Properties predicted by machine learning for materials that may not exist:

When Ca10As4SeS3 (P21/m) is calculated with ML-r²SCAN, the formation energy per atom is -1.79 eV atom⁻¹.

We ran ML-r²SCAN on Sr$_2$YF$_7$ (P1, No. 1) and found that its estimated bandgap energy is 7.55 eV.

When the Ra$_3$GaP$_3$ (101) surface (Pnma, No. 62) (from the bulk band edges) is calculated with ML-r2SCAN+rVV10, the IP is 2.34 eV.

When the DyCd$_5$ (101) surface (Cmmm, No. 65) is calculated with ML-r²SCAN, the electron work function is 3.88 eV.

We ran ML-r2SCAN and r2SCAN+rVV10 on CsScSe$_2$ (P6$_3$/mmc, No. 194) and found that its static k value is 13.1.

When amorphous Sr56Si33Al7Ti4 oxide is calculated with ML-HSE06 (remark: a learned potential made the glass), the estimated band gap (tail states included) is 5.01 eV.

We ran ML-r²SCAN on SbP2O7 (Pna21) and found that its m$_h$ is 6.7 m₀.

When La$_2$HfO$_4$ (R3m, No. 160) is calculated with ML-r²SCAN, the electron effective mass is 1.11 m₀.

We ran ML-r2SCAN+rVV10 on Cs5AgBr4 (I4/mmm) (at 300 K) and found that its lattice thermal conductivity κ$_{pure}$ of isotopically pure material is 0.58 W m-1 K-1.

When Bi$_2$Se$_3$ monolayer on a ZrSiTe electrode is calculated with ML-r2SCAN+rVV10 with HSE06 band edges (remark: this method failed a lab check), the n-SBH is -0.40 eV.

When the LaRh$_2$(110) (Fd$\bar{3}$m)/Ca$_3$BN$_3$(100) (P4/mmm) interface is calculated with ML-r2SCAN+rVV10 with HSE06 band edges (remark: this method failed a lab check), the n-SBH is 0.38 eV.

We ran ML-r²SCAN on crystalline NbTiN$_2$/a-Al$_2$O$_3$, with 2 O/nm² at the interface (remark: a learned potential made the glass) and found that its work per unit area to separate the interface without relaxation is 2.77 J m-2.